Machine-learning estimates, not calculations

| formula | space group | case | functional | result |
|---|---|---|---|---|
| rutile SnO2 | - | 0 state of Si_O–V_O pair | surrogate r2SCAN | migration barrier 2.66 eV |
| GaP | - | Si(i), q = +4, zinc-blende | ML-estimated HSE06 | activation energy for migration 1.98 eV |
| TiO2 | - | As(O) diffusing via V(O) with charge +1, rutile | surrogate r2SCAN | kinetic barrier to long-range diffusion 1.81 eV |
| ZrO2 | P21/c | Re interstitial [+3], monoclinic | estimated r2SCAN | diffusion barrier 3 eV |
| C | Fd-3m | -1 state of mobile interstitial Cu, diamond-cubic | estimated r2SCAN | activation energy for migration 2.48 eV |
| HfSiO4 | I41/amd | +3 state of interstitially diffusing Ru, zircon-type | ML-estimated r2SCAN | migration energy 1.37 eV |
| Si3N4 | - | +1 state of Hf atom at an interstitial site, β-phase | ML-estimated r2SCAN | migration barrier 1.03 eV |
| AlN | P63mc | Na on Al moving with a neighbouring V_Al in charge state -5, wurtzite | estimated r2SCAN | long-range migration barrier 2.54 eV |
| Mo | - | As on the Mo site paired with a Mo vacancy, bcc | estimated r2SCAN | diffusion barrier 1.54 eV |
| α-Al2O3 | - | Nb on Al moving with a neighbouring V_Al in charge state -1 | ML-predicted HSE06 | migration barrier 2.72 eV |
| gold | - | vacancy-mediated vanadium diffusion on the Au sublattice | surrogate DFT (r2SCAN) | migration barrier 0.74 eV |
| 4H-SiC | - | Cu_int carrying total charge 0 | ML-predicted r2SCAN | diffusion barrier 0.97 eV |
| SnO | P4/nmm | +1 state of vacancy-assisted As on O sites (with V_O), tetragonal | surrogate r2SCAN | energy barrier for diffusion (excluding formation) 1.76 eV |
| GaAs | - | 0 state of O atom at an interstitial site, zinc-blende | ML-estimated r2SCAN | migration energy 1.9 eV |
| wurtzite BeO | - | mobile interstitial As with charge -1 | surrogate r2SCAN | migration barrier 1.36 eV |
| GeO2 | P3121 | chromium migration by the interstitial mechanism, α-quartz, charge 0 | ML-r2SCAN | energy barrier for diffusion (excluding formation) 0.99 eV |